ML-r2SCAN+rVV10 predicts that the cubic C(100)/body-centered cubic Nb(110) interface (remark: this method failed a lab check) has a W$_{sep}$ of 5.6 J m-2.
ML-r2SCAN+rVV10 gives the rhombohedral MgCN$_{2}$(01-12)/orthorhombic Ag$_{3}$Sn(001) interface (remark: this method failed a lab check) a W$_{sep}$ of 0.5 J m-2.
ML-r2SCAN+rVV10 predicts that the body-centered cubic Li(110)/orthorhombic ZrTe$_{5}$(010) interface (remark: this method failed a lab check) has a W$_{sep}$ of 1.3 J m-2.
ML-r2SCAN+rVV10 predicts that the orthorhombic BiInO$_{3}$(010)/cubic GeTe(110) interface (remark: this method failed a lab check) has a W$_{sep}$ of 1.0 J m-2.
ML-r2SCAN+rVV10 predicts that I-42d CuAlTe2(110) on Cmcm Ta3N5(001) (remark: this method failed a lab check) has a W$_{sep}$ of 1.0 J m-2.
ML-r2SCAN+rVV10 predicts that the orthorhombic TiSi(110)/orthorhombic K$_{2}$S$_{3}$(010) interface, fit 3 (remark: this method failed a lab check) has a W$_{sep}$ of 1.6 J m-2.
ML-r2SCAN+rVV10 predicts that the orthorhombic InSbS$_{3}$(001)/cubic ZnO(100) interface (remark: this method failed a lab check) has a W$_{sep}$ of 0.4 J m-2.
ML-r2SCAN+rVV10 gives the ζ-Fe2N-type W$_{2}$C(101)/cubic Na$_{2}$S(111) interface (remark: this method failed a lab check) a W$_{sep}$ of 1.2 J m-2.
ML-r2SCAN+rVV10 predicts that the orthorhombic Ca$_{2}$SnO$_{4}$(101)/monoclinic Ta$_{2}$O$_{5}$(100) interface (remark: this method failed a lab check) has a W$_{sep}$ of 1.5 J m-2.
ML-r2SCAN+rVV10 predicts that the monoclinic Nb$_{2}$Se(001)/tetragonal Pt$_{2}$Si(101) interface (remark: this method failed a lab check) has a W$_{sep}$ of 1.6 J m-2.
ML-r2SCAN+rVV10 gives the monoclinic La$_{2}$Si$_{2}$O$_{7}$(011)/wurtz-stannite AgCd$_{2}$GaS$_{4}$(110) interface (remark: this method failed a lab check) a W$_{sep}$ of 0.8 J m-2.
ML-r2SCAN+rVV10 predicts that the B1 LiF(100)/orthorhombic La$_{3}$TaO$_{7}$(001) interface (remark: this method failed a lab check) has a W$_{sep}$ of 0.7 J m-2.
ML-r2SCAN+rVV10 gives the hexagonal WN(0001)/trigonal MgI$_{2}$(0001) interface (remark: this method failed a lab check) a W$_{sep}$ of 0.4 J m-2.
ML-r2SCAN+rVV10 predicts that R-3m RbErO2(0001) on P63/mmc InGaO3(0001) (remark: this method failed a lab check) has a W$_{sep}$ of 0.5 J m-2.
ML-r2SCAN+rVV10 predicts that Fd-3m ZrW2(100) on Fm-3m Cu(110), fit 2 (remark: this method failed a lab check) has a W$_{sep}$ of 4.2 J m-2.
ML-r2SCAN+rVV10 gives the cubic CaS(100)/tetragonal CdGeAs$_{2}$(100) interface (remark: this method failed a lab check) a W$_{sep}$ of 0.5 J m-2.
ML-r2SCAN+rVV10 predicts that the monoclinic HfTe$_{3}$(001)/tetragonal Sr$_{3}$SiO$_{5}$(110) interface (remark: this method failed a lab check) has a W$_{sep}$ of 0.5 J m-2.
ML-r2SCAN+rVV10 predicts that the monoclinic TaSe$_{3}$(001)/tetragonal CuInSe$_{2}$(110) interface (remark: this method failed a lab check) has a W$_{sep}$ of 0.3 J m-2.
ML-r2SCAN+rVV10 gives the trigonal BeF$_{2}$(10-11)/cubic BN(110) interface (remark: this method failed a lab check) a W$_{sep}$ of 1.0 J m-2.
ML-r2SCAN+rVV10 gives the NaCl-type TbAs(100)/α-W(111) interface (remark: this method failed a lab check) a W$_{sep}$ of 2.5 J m-2.
ML-r2SCAN+rVV10 gives the cubic SrO(100)/chalcopyrite CuAlTe$_{2}$(001) interface (remark: this method failed a lab check) a W$_{sep}$ of 0.3 J m-2.
ML-r2SCAN+rVV10 gives the tetragonal FePt(101)/β-Ta$_{2}$N(0001) interface (remark: this method failed a lab check) a W$_{sep}$ of 5.3 J m-2.
ML-r2SCAN+rVV10 predicts that the cubic NaCl(100)/MoSi2-type OsAl$_{2}$(001) interface (remark: this method failed a lab check) has a W$_{sep}$ of 0.4 J m-2.
ML-r2SCAN+rVV10 gives the tetragonal AlInAs$_{2}$(001) [zincblende (100)]/2H delafossite AgAlO$_{2}$(11-20) interface (remark: this method failed a lab check) a W$_{sep}$ of 1.2 J m-2.
ML-r2SCAN+rVV10 gives Pm-3m TbHg(100) on Pmn21 Cu2HgSiS4(010) (remark: this method failed a lab check) a W$_{sep}$ of 3.0 J m-2.
ML-r2SCAN+rVV10 predicts that the orthorhombic CuTe(001)/orthorhombic RuSb$_{2}$(010) interface, fit 3 (remark: this method failed a lab check) has a W$_{sep}$ of 0.3 J m-2.
ML-r2SCAN+rVV10 predicts that the rhombohedral MoS$_{2}$(0001)/monoclinic BiVO$_{4}$(110) interface, fit 4 (remark: this method failed a lab check) has a W$_{sep}$ of 0.3 J m-2.
ML-r2SCAN+rVV10 gives the ReO3-type ScF$_{3}$(100)/β-BeO$_{2}$H$_{2}$(001) interface (remark: this method failed a lab check) a W$_{sep}$ of 1.3 J m-2.
ML-r2SCAN+rVV10 gives the face-centered cubic Au(111)/trigonal MgCl$_{2}$(0001) interface, fit 2 (remark: this method failed a lab check) a W$_{sep}$ of 0.3 J m-2.
ML-r2SCAN+rVV10 predicts that Pbcn CaNb2O6(110) on Cmc21 Rb2S3(010), fit 2 (remark: this method failed a lab check) has a W$_{sep}$ of 0.7 J m-2.
ML-r2SCAN+rVV10 predicts that Fm-3m Cs2PtCl6(110) on top of Pnnm FeSe2(101) (remark: this method failed a lab check) has a W$_{sep}$ of 0.3 J m-2.
ML-r2SCAN+rVV10 predicts that the cubic InSb(100)/cubic Cu$_{3}$NbSe$_{4}$(110) interface (remark: this method failed a lab check) has a W$_{sep}$ of 0.7 J m-2.